Surrogate-model predictions (not first-principles results):

1. Ni(100) contact to 1L BiOBr: ML-r2SCAN+rVV10 with HSE06 band edges (remark: this method failed a lab check) n-SBH -0.5 eV
2. La₂Zn₂Ga [C2/m, #12]: ML-DFT (r2SCAN) E_f -0.5 eV atom⁻¹
3. Pd4GaTh2O3 [I4/mmm], (001) surface: ML-DFT (r2SCAN) work function 4.1 eV
4. ScRhO3 [P42/nnm]: ML-DFT (r2SCAN) (remark: without LO-TO splitting) highest Γ-point phonon frequency 666 cm^-1
5. R-3m PtCoO2(0001) on Pna21 BeSiN2(100): ML-r2SCAN+rVV10 (remark: this method failed a lab check) work per unit area to separate the interface into two free surfaces 4.3 J/m2
6. TbAlCO [P6₃mc, #186], Tb_{Al} center, in the growth that favours it most: ML-r2SCAN with HSE06 band edges (remark: further charges may be stable) E_form (EF at midgap) 1.9 eV
7. Li₂Al₄NbVN₈ [P2₁, #4]: ML-DFT (r2SCAN) estimated band gap 2.7 eV
8. amorphous Si46Sr32Ta22 oxide: ML-DFT (r2SCAN) (remark: a learned potential made the glass) energy of formation (E_form) -3.1 eV atom⁻¹